{"formula": "Ir5Ga3", "sg": "No. 65", "xc": "ML-DFT (r2SCAN)", "root mean square (RMS) electron velocity on the Fermi surface [×10⁵ m/s]": 4.04}